According to ML-r2SCAN+rVV10, monolayer PdSe2 on Ga(010) has a unrelaxed work of separation of 2.38 J/m².